| Crystal | Symmetry | System | Theory | Remark | Result |
|---|---|---|---|---|---|
| V$_2$Hf$_3$B$_6$ | Cmmm | - | ML-r2SCAN | - | bare plasma frequency ω$_{pl}$ 3.29 eV |
| Sn$_3$As$_2$O$_8$(001) | P2$_1$/c | from the bulk band edges | ML-r2SCAN | - | ionization energy 5.93 eV |
| Zr5Al6 | C2/m | (31-1) surface | ML-r2SCAN | - | work function φ 4.05 eV |
| RuSc in contact with a-ZrO$_2$, with 4.5 O/nm² at the interface | - | - | ML-r2SCAN | a learned potential made the glass; this method failed a lab check | effective workfunction Φ$_{eff}$ 3.65 eV |
| Po–Al$_{0.0625}$Ga$_{0.9375}$P$_{0.9375}$Sb$_{0.0625}$ heterointerface (substrate: GaAs(001)) | - | - | ML-HSE06 with spin–orbit coupling | this method failed a lab check | CBO (Al$_{0.0625}$Ga$_{0.9375}$P$_{0.9375}$Sb$_{0.0625}$ relative to Po) 0.31 eV |
| InRh$_3$Ge$_2$ | P6/mmm | - | ML-r2SCAN | - | bare plasma frequency ω$_{pl}$ 5.28 eV |
| BeIn4P4Se | R3m | Be migration by the vacancy mechanism, charge: 2, path: the easiest | ML-HSE06 on a learned potential's paths | - | barrier height for migration 1.89 eV |
| Ir$_9$Ti$_2$Sc$_4$Hf$_2$ | Cmcm | - | ML-r2SCAN | - | formation energy per atom -1.04 eV per atom |
| ML BiOBr supported on Ru(10$\bar{1}$0) | - | - | ML-r2SCAN+rVV10 | - | unrelaxed W$_{sep}$ 0.71 J m-2 |
| Zr$_3$W in contact with a-Al$_2$O$_3$, with 7 O/nm² at the interface | - | - | ML-r2SCAN | a learned potential made the glass; this method failed a lab check | effective workfunction Φ$_{eff}$ 3.44 eV |
| a-TbO$_{0.33}$N$_{0.78}$/4H-SiC | - | - | ML-r2SCAN with hybrid band edges | a learned potential made the glass; this method failed a lab check; 4f levels left out | electron tunneling barrier -0.78 eV |
| K$_{0.5}$Na$_{0.5}$Ta$_{0.25}$Nb$_{0.75}$O$_3$–K$_{0.5}$Ag$_{0.5}$Ta$_{0.25}$Sb$_{0.75}$O$_3$ heterointerface (substrate: K$_{0.5}$Na$_{0.5}$Ta$_{0.5}$Nb$_{0.5}$O$_3$(001)) | - | - | an ML model of a dielectric-dependent hybrid with spin–orbit coupling | this method failed a lab check | VBO (K$_{0.5}$Na$_{0.5}$Ta$_{0.25}$Nb$_{0.75}$O$_3$ relative to K$_{0.5}$Ag$_{0.5}$Ta$_{0.25}$Sb$_{0.75}$O$_3$) -0.12 eV |